Estimates for ideal, clean interfaces

AuZn(110) (Pm$\bar{3}$m) on a CoSn$_{2}$(100) (I4/mcm) substrate
functional: surrogate r2SCAN+rVV10
work of separation: 1.7 J/m2

PrPt$_{2}$(100) (Fd$\bar{3}$m) on an Ag$_{2}$ZnSnS$_{4}$(001) (I$\bar{4}$2m) substrate
functional: surrogate r2SCAN+rVV10
remark: this method failed a lab check: work of separation
work of separation: 2.2 J/m2

Pt(110) (Fm$\bar{3}$m) on a NbSe$_{3}$(001) (P2$_{1}$/m) substrate
functional: surrogate r2SCAN+rVV10
work of separation: 2 J/m2

BaHCl(001) (P4/nmm) on a CrSi$_{2}$(10$\bar{1}$0) (P6$_{2}$22) substrate
functional: surrogate r2SCAN+rVV10
work of separation: 0.7 J/m2

Pd(111) (Fm$\bar{3}$m) on a NbSe$_{2}$(0001) (P6$_{3}$/mmc) substrate
functional: surrogate r2SCAN+rVV10
work of separation: 1.7 J/m2

Li(100) (Im$\bar{3}$m) on an YGe(111) (Cmcm) substrate
functional: surrogate r2SCAN+rVV10
work of separation: 1.3 J/m2

Fm-3m Pd(110) on Fm-3m Xe(110)
functional: surrogate r2SCAN+rVV10
remark: this method failed a lab check: work of separation
work of separation: 0.3 J/m2

P4/mmm CoPt(100) on Pnnm PtGe2(101)
functional: surrogate r2SCAN+rVV10
work of separation: 3 J/m2

Cu(111) (Fm$\bar{3}$m) on a La$_{2}$O$_{2}$Te(103) (I4/mmm) substrate
functional: surrogate r2SCAN+rVV10
remark: this method failed a lab check: work of separation
work of separation: 1.2 J/m2

P63/mmc Nb2AlC(0001) on I4/mmm Pa(110)
functional: surrogate r2SCAN+rVV10
work of separation: 4.2 J/m2

P63/mmc Zr(10-10) on P-62m Pt2Ge(10-10)
functional: surrogate r2SCAN+rVV10
work of separation: 4.9 J/m2

Sc$_{2}$Si$_{2}$O$_{7}$(010) (C2/m) on an Y$_{3}$TaO$_{7}$(110) (C222$_{1}$) substrate
functional: surrogate r2SCAN+rVV10
work of separation: 1.6 J/m2

Ni$_{2}$B(110) (I4/mcm) on a Zr$_{2}$Ni(211) (I4/mcm) substrate
functional: surrogate r2SCAN+rVV10
work of separation: 4.8 J/m2

InSe(0001) (R3m) on a RbSmO$_{2}$(10$\bar{1}$1) (R$\bar{3}$m) substrate
functional: surrogate r2SCAN+rVV10
work of separation: 0.3 J/m2

YSi$_{2}$(001) (I4$_{1}$/amd) on a RuB$_{2}$(110) (Pmmn) substrate
functional: surrogate r2SCAN+rVV10
work of separation: 2.6 J/m2

Hf$_{3}$Si$_{2}$(110) (P4/mbm) on a Pd$_{2}$Si(11$\bar{2}$1) (P$\bar{6}$2m) substrate
functional: surrogate r2SCAN+rVV10
work of separation: 3.9 J/m2